# Properties predicted by machine learning for possibly hypothetical materials (not calculations)

[ML-r2SCAN+rVV10] filled skutterudite Ir₄BaAs₁₂: formation enthalpy = -0.53 eV atom⁻¹
[ML-HSE06] calcium nickel cobalt fluoride CaNiCoF₆ (space group P4₂nm): formation enthalpy = -2.94 eV atom⁻¹